amorphous AlZrTaOx (Al:Zr:Ta = 45:42:13) / ML-r2SCAN+rVV10 (remark: a learned potential made the glass) / density: 5.10 g/cm³
GdB₆/AlN (0001) / ML-r2SCAN with HSE06 band edges (remark: this method failed a lab check; 4f levels left out) / electron barrier: 1.78 eV
cubic AuMgPtZr (F4̄3m, cubic), (111) surface plane / ML-r²SCAN / surface energy: 1.33 J/m2
Fm-3m Th(111) on C2/m In2Si2O7(010) / ML-r2SCAN+rVV10 (remark: this method failed a lab check) / work of separation: 3.10 J/m²
cubic AsCdLi (F4̄3m, cubic), (110) surface plane / ML-GGA-PBEsol / ionization energy: 4.26 eV
Cu(Rh) alloy at 900 K / ML-r²SCAN / free energy of segregation to grain boundaries: -0.13 eV
Pt(111) on YOF(0001) (rhombohedral oxyfluoride structure) / ML-r2SCAN+rVV10 with HSE06 band edges / electron barrier: 4.34 eV
NbGeO4 (I41/amd) / ML-r2SCAN and HSE06 / electronic permittivity: 4.63
amorphous Te4S63Se33 / ML-r²SCAN (remark: a learned potential made the glass) / static dielectric constant: 6.18
NbB on AlP(110) / ML-r²SCAN / interface energy: 1.65 J/m²
cubic CaF₂ (110) on trigonal CaZn₂P₂ (0001) / ML-r2SCAN+rVV10 with HSE06 band edges / valence offset (film less substrate): -5.66 eV
monoclinic CoCrO₃ (C2/m, monoclinic) / ML-r²SCAN / formation energy: -1.81 eV/atom
orthorhombic IrSiY₂ (Amm2, orthorhombic) / ML-r2SCAN, quasi-harmonic to first order / mean linear thermal expansion at 300 K by r2SCAN: 9.9 10⁻⁶/K
cubic YZn (100)/rhombohedral Ba₃As₂O₈ (011̄2) Schottky contact / ML-r2SCAN+rVV10 with HSE06 band edges (remark: this method failed a lab check) / electron barrier: 1.04 eV
Pt₃Pb/c-BN (110) / ML-r²SCAN / interface energy: 3.50 J/m²
SrZn3O4 (Pmn21), Sr and Zn on each other's sites, charge: 0 / ML-r²SCAN / energy to exchange two nearby atoms: 1.26 eV
cubic Cr₂PdS₄ (Fd3̄m, cubic), Pd_Cr + Cr_Pd antisite pair, charge: 0 / ML-r²SCAN / energy to exchange two nearby atoms: 1.13 eV
YFe3Ge2As2O14 (P21), at 300 K / ML-r2SCAN+U / isotopically pure lattice thermal conductivity: 3.8 W/(m K)
Y6TeO12 (R-3) / ML-r²SCAN / static dielectric constant: 14.4
tetragonal BaKP (P4/nmm, tetragonal) / ML-r2SCAN+rVV10 / shear modulus: 8.9 GPa
rock salt-type LiF (110) covered by Tl (0001) / ML-r2SCAN+rVV10 (remark: this method failed a lab check) / work of separation: 0.33 J/m²
tetragonal CsNa₂SbTe₄ (I4̄2m, tetragonal) / ML-r2SCAN+rVV10 / bulk modulus: 15.3 GPa
amorphous Si53Y27Sc20 oxide / an ML model of a learned potential / density: 3.39 g/cm³
valentinite-type Sb₂O₃ (100) covered by TiAl (101) / ML-r2SCAN+rVV10 with HSE06 band edges / electron barrier: 0.90 eV